Estimates from a network trained on simulations for materials that may not exist:

crystal, space group, system, functional, result
SrY8Al3Au2(01-11) surface, "P-3m1, #164", -, ML-r2SCAN meta-GGA, hydrogen adsorption energy calculated with the r²SCAN functional -1.12 eV
Mg2O3, R-3c, (01-12) surface, ML-r2SCAN meta-GGA, r2SCAN Ead(NH3) -1.46 eV
HfTiCSe(11-28) surface, "P6_3mc, #186", -, ML-r2SCAN meta-GGA, hydrogen adsorption energy calculated with the r²SCAN functional -0.96 eV
Cr2BC, Cmcm, (131) surface, an ML model of the study of adsorption in HSE06+D4 (starting from r2SCAN's structures), HSE06-D4 Ead of F -0.96 eV
AlCrV2O8(0 1 0) surface, "Cmm2, #35", -, ML-r2SCAN meta-GGA, oxygen adsorption energy calculated with the r²SCAN functional 2.50 eV
Cu2SbSe3(0 1 0) surface, "Pnma, #62", -, an ML model of the study of adsorption in HSE06 (starting from r2SCAN+rVV10's structures), H adsorption energy (HSE06) -0.09 eV
HfSc3TaMn8Pt4(01-15) surface, "R3m, #160", -, ML-RPBE, DFT-RPBE adsorption energy E_ads of H -0.79 eV
SrMo2Ag3, P6/mmm, (10-11) surface, an ML model of the study of adsorption in HSE06 (starting from r2SCAN's structures), O adsorption energy (HSE06) -1.35 eV
Sc4Sb3Se(0 1 0) surface, "Cmmm, #65", -, ML-RPBE, DFT-RPBE adsorption energy E_ads of O -0.41 eV
TaTiPd2(10-10) surface, "P6_3/mmc, #194", -, ML-r2SCAN meta-GGA, r2SCAN Ead(OH) -2.25 eV
NbRhTi, Cmcm, (111) surface, an ML model of the study of adsorption in HSE06 (starting from r2SCAN's structures), H adsorption energy (HSE06) -1.00 eV
La2Pd6Sb(1 1 1) surface, "Fm-3m, #225", -, an ML model of the study of adsorption in HSE06+D4 (starting from r2SCAN's structures), HSE06-D4 Ead of O -0.13 eV
AgPt2(0001) surface, "P-3m1, #164", -, ML-r2SCAN meta-GGA, oxygen adsorption energy calculated with the r²SCAN functional 1.86 eV
Ba3AlAs3(1 0 0) surface, "P2_1/c, #14", -, ML-r2SCAN meta-GGA, sulfur adsorption energy calculated with the r²SCAN functional -1.42 eV
Ni7Ru(1 1 1) surface, "Fm-3m, #225", -, ML-RPBE, DFT-RPBE adsorption energy E_ads of N -0.20 eV
Y3Ir8Sb7Si(0 0 1) surface, "Amm2, #38", -, ML-RPBE, DFT-RPBE adsorption energy E_ads of H -0.50 eV
Sc5Rh4Si10, P4/mbm, (110) surface, an ML model of the study of adsorption in HSE06 (starting from r2SCAN's structures), O adsorption energy (HSE06) -2.00 eV
La2GeSi3(0 0 1) surface, "Imm2, #44", -, ML-RPBE, DFT-RPBE adsorption energy E_ads of N -0.39 eV
Er3Ir2GaGe2(1 0 0) surface, "C2/m, #12", -, ML-RPBE, DFT-RPBE adsorption energy E_ads of N -0.85 eV
Co8Te3WO24(3 1 1) surface, "Fdd2, #43", -, an ML model of the study of adsorption in HSE06+D4 (starting from r2SCAN's structures), HSE06-D4 Ead of N 1.41 eV
titanium niobium oxide (TiNb2O7), "C2/c, #15", (0 1 0) slab, ML-RPBE, DFT-RPBE adsorption energy E_ads of H 0.12 eV
Y4V2AuSb8, I-42m, (101) surface, ML-RPBE, DFT-RPBE adsorption energy E_ads of H -0.25 eV
CoP, F-43m, (111) surface, "ML-BEEF-vdW, on RPBE's structures", H adsorption energy (BEEF-vdW) -0.15 eV
Sr3Ca13(1 0 0) surface, "Amm2, #38", -, ML-RPBE, DFT-RPBE adsorption energy E_ads of N -1.55 eV
MgGa5, P-62m, (10-10) surface, ML-r2SCAN meta-GGA, sulfur adsorption energy calculated with the r²SCAN functional -1.20 eV
Mn2OsN, P-6m2, (0001) surface, "ML-BEEF-vdW, on RPBE's structures", Cl adsorption energy (BEEF-vdW) -1.05 eV
LaRh6Sn(2 2 1) surface, "Fm-3m, #225", -, an ML model of the study of adsorption in HSE06+D4 (starting from r2SCAN+rVV10's structures), E_ads of CO (HSE06+D4) -2.78 eV
Ti15Ga7Sb3OsS(01-15) surface, "R-3m, #166", -, an ML model of the study of adsorption in HSE06 (starting from r2SCAN+rVV10's structures), CO adsorption energy (HSE06) -2.91 eV
Co3CuPd3(2 0 -1) surface, "Cm, #8", -, ML-r2SCAN meta-GGA, oxygen adsorption energy calculated with the r²SCAN functional 0.24 eV
TlPrMo2O8(0 1 0) surface, "Pbcn, #60", -, ML-r2SCAN meta-GGA, r2SCAN Ead(CO) -0.26 eV
indium titanate (In2TiO5), "Pnma, #62", (2 1 0) slab, an ML model of the study of adsorption in HSE06 (starting from r2SCAN's structures), S adsorption energy (HSE06) 0.66 eV
Ru2GaAl(1 1 0) surface, "P4/mmm, #123", -, ML-r2SCAN meta-GGA, chlorine adsorption energy calculated with the r²SCAN functional -1.40 eV